# Surrogate-model predictions for known or invented materials (not simulated directly)

At the ML-HSE06 level, orthorhombic GaLiK$_{2}$Sb$_{2}$ (space group Ibam) shows an estimated band gap E$_{g}$ of 1.00 eV. At the ML model of a learned potential level, amorphous Y41Ta30Si29 oxynitride with 40% N shows a ρ$_{mass}$ of 5.76 g cm⁻³. At the ML-r²SCAN level, tetragonal Ba$_{3}$SiO$_{5}$ (space group I4/mcm) shows a static ε$_{r}$ of 22.9. According to ML-HSEsol, orthorhombic KNaH$_{6}$PbO$_{6}$ (space group Pmn2$_{1}$) has a formation energy of -1.19 eV atom⁻¹.